Estimates, from a fitted model

# ML-estimated bulk modulus K [GPa]; ML-estimated energy of formation [eV per atom]; ML-estimated thermal conductivity λ [W m⁻¹ K⁻¹]
TmBe intermetallic 72 -0.14 24
Cu2SeMoSe3 26 -0.37 3.6
Mg0.885Mn0.077Al0.098Si0.94O2.989 150 -3.17 5.2
Ca3NbTe0.08MoS8.42 42 -1.45 1.0
CaNd2Al2O7 (calcium neodymium aluminum oxide) 170 -3.63 3.5
Pt2As (platinum arsenide) 200 -0.27 14
KLaMnCl6 24 -2.27 1.0
LaAlN3 (lanthanum aluminum nitride) 150 -1.23 6.3
Ba2Cl3 (barium chloride) 31 -2.71 5.8
YP2 80 -1.18 3.5
Zn0.74Fe0.18Mg0.08Ga1.99S3.95O0.05 55 -0.97 2.7
CaFe6 intermetallic 100 0.03 22
CdS2O7 30 -1.52 2.4
Li7Hg2 intermetallic (Cmmm, No. 65) 23 -0.25 44
CaMoO2 (calcium molybdenum oxide) 140 -2.43 11
I4/mmm Pr3Hf2N6 150 -1.74 4.6